# Properties predicted by machine learning

bismuth arsenate (P-1)
functional: ML-r2SCAN meta-GGA
ε_elec from r2SCAN: 4.48